# Surrogate-model predictions

Q: What does ML-r2SCAN+rVV10 give for the (010) surface of KZnInSbP (space group Pnma)?
A: The VBM depth below vacuum is 3.67 eV.

Task: estimate the ML-r2SCAN+rVV10 result for the ML SnS/As (011̄2) interface.
Answer: unrelaxed work of adhesion 0.41 J m-2

Q: What does ML-RPBE give for a (110)-oriented ThCaSi₂ surface (space group C2/c, #15)?
A: The RPBE-calculated hydrogen adsorption energy ΔE_H* is -0.47 eV.

Q: What does ML-r2SCAN+U give for RbGdMo2O8 (space group C2/c)?
A: The bulk modulus B is 76 GPa.

Q: What does ML-r2SCAN+rVV10 give for Au(001) on TiSi(001) (FeB structure) (remark: this method failed a lab check)?
A: The work of interfacial separation per unit area is 2.81 J m-2.

Q: What does ML-r2SCAN+rVV10 with HSE06 band edges give for the NiAl (110)–Ga₂O₃ (010) (β-gallia structure) interface?
A: The n-type barrier height is 0.78 eV.

Q: What does ML-r2SCAN give for a (001)-oriented Rh₃Fe₂Nb surface (space group P4mm, #99)?
A: The surface formation energy is 2.30 J m-2.

Task: estimate the ML-HSE06 result for a (011)-oriented BiNiSe₅As surface (space group P1̄, #2) (from the bulk band edges).
Answer: VBM depth below vacuum 5.71 eV

Q: What does ML-r2SCAN give for Ti5Cu8Mn3 (space group Pm-3m)?
A: The shear modulus G is 48.3 GPa.

Task: estimate the ML-r2SCAN+rVV10 result for bilayer AgBiSb2Se6 (remark: this method failed a lab check).
Answer: separation work 0.340 J m-2

Q: What does ML-HSE06 give for Bi₃Sr₄Ba₄SbTe₂ (space group C2, #5)?
A: The estimated band gap is 1.53 eV.

Q: What does ML-r2SCAN give for amorphous Al73Ba9Sc9Si9 oxide (remark: a learned potential made the glass)?
A: The static dielectric constant is 9.2.